Rough figures, taken from calculations and perturbed at random.

The approximate r2SCAN number for the transition level above valence band (0/-1) of the arsenic–silicon complex ($\mathrm{As_{Si}}$–$\mathrm{Si_{i}}$) in Si (silicon) (remark: As_Si–Si_i(0) has rearranged away from the named sites; As_Si–Si_i(-1) has rearranged away from the named sites) is about 0.56 eV.
Next is the nitrogen–hydrogen complex ($\mathrm{N_{O}}$–$\mathrm{H_{i}}$) in InGaZnO$_4$ (IGZO) (P2/m, no. 10, ordered arrangement of the alloy atoms), where approximate HSE06 puts the metastable transition level below conduction band (+4/+3) at 2.29 eV.
As for N on O's site next to Nb on Sn's site in rutile SnO2 (P42/mnm), the lowest energy found relative to the nearest pair (charge 0, 4.83 Å apart) with approximate r2SCAN comes out at about 0.34 eV.
For a system consisting of the cubic LiCl (100)/tetragonal CuGaS$_2$ (110) heterojunction, the approximate r²SCAN+rVV10 with HSE06 band edges valence offset (film less substrate) is -2.9 eV.
We report the approximate r²SCAN with HSE06 band edges electron barrier for GaAs (001) contacted by ZrC (remark: this method failed a lab check: a barrier's change between two contacts on one III–V crystal; this method failed a lab check: a barrier's change between two nitrides or other such compounds on Si or Ge) as 0.1 eV.
When P in place of As at the interface of AlAs on GaAs(001) (1.56×10¹⁴ per cm²) is treated with approximate HSE06, the shift of the band offsets (AlAs less GaAs) is about -0.02 eV.
The approximate HSE06 value of the migration barrier (along [0 1 0]) for molybdenum diffusing interstitially in θ-alumina (C2/m, no. 12, 2+ charge state, unpaired electrons: 2) is about 1.0 eV.
In this work, the lowest energy found relative to the nearest pair (charge -2, 4.52 Å apart) for the aluminum–nitrogen complex (AlZr–NO) in monoclinic zirconia (P2$_1$/c, no. 14) at the approximate r2SCAN level is about -0.11 eV.
Evaluating the segregation energy per defect for a Σ13(320) grain boundary in Cu with S in hole 1 and O for its roomy atom, in a 2-fold cell with approximate r2SCAN gives about -0.58 eV.
With the approximate r2SCAN functional, the segregation energy at the deepest site for Cu dissolved in Mo at 400 K works out to about -1.4 eV.
According to approximate r²SCAN+rVV10 with HSE06 band edges, the valence offset (film less substrate) for the chalcopyrite-type CuPN$_2$ (100)/trigonal BaMg$_2$As$_2$ (0001) heterojunction equals -0.54 eV.
